Machine-learning estimates, not calculations

{"formula": "YSi2(10-10) [P6/mmm]/Ag2O(110) [Pn-3m] interface", "xc": "ML-predicted r²SCAN+rVV10", "remark": "this method failed a lab check: work of separation", "work of separation [J/m²]": 2.54}
{"formula": "ZrN(100) [Fm-3m]/Bi2Te3(0001) [R-3m] interface", "xc": "ML-predicted r²SCAN+rVV10", "remark": "this method failed a lab check: work of separation", "work of separation [J/m²]": 0.95}
{"formula": "Ca2Sn(100) [Pnma]/BiGaO3(100) [Pcca] interface", "xc": "ML-predicted r²SCAN+rVV10", "work of separation [J/m²]": 1.59}
{"formula": "HoHg(111) [Pm-3m]/AlSb(111)A [F-43m] interface", "xc": "ML-predicted r²SCAN+rVV10", "remark": "this method failed a lab check: work of separation", "work of separation [J/m²]": 2.13}
{"formula": "PbSe(110) [Fm-3m]/ZnSnSb2(100) [I-42d] interface", "xc": "ML-predicted r²SCAN+rVV10", "work of separation [J/m²]": 0.46}
{"formula": "CuAl2-type Ta2Si(112)–Os(0001) interface", "xc": "ML-predicted r²SCAN+rVV10", "remark": "this method has passed no lab check, and failed one on pairs that react", "work of separation [J/m²]": 5.13}
{"formula": "Sr(111) on VN(001) (rock salt structure)", "xc": "ML-predicted r²SCAN+rVV10", "remark": "this method has passed no lab check, and failed one on pairs that react", "work of separation [J/m²]": 1.32}
{"formula": "Pm-3m YbIn(110) on R-3c NaNO3(10-11)", "xc": "ML-predicted r²SCAN+rVV10", "remark": "this method failed a lab check: work of separation", "work of separation [J/m²]": 1.19}
{"formula": "wolframite-type InTaO4(010)–Cu3Au(111) interface", "xc": "ML-predicted r²SCAN+rVV10", "remark": "this method failed a lab check: a work of adhesion's change between two substrates", "work of separation [J/m²]": 1.37}
{"formula": "Im-3m W(110) on Fd-3m Si(110)", "xc": "ML-predicted r²SCAN+rVV10", "remark": "this method failed a lab check: work of separation", "work of separation [J/m²]": 4.18}
{"formula": "Ru(0001) [P63/mmc]/Tl(10-10) [P63/mmc] interface", "xc": "ML-predicted r²SCAN+rVV10", "work of separation [J/m²]": 2.38}
{"formula": "Y5Si3(10-10) [P63/mcm]/GeTe(100) [Fm-3m] interface", "xc": "ML-predicted r²SCAN+rVV10", "remark": "this method failed a lab check: work of separation", "work of separation [J/m²]": 2.32}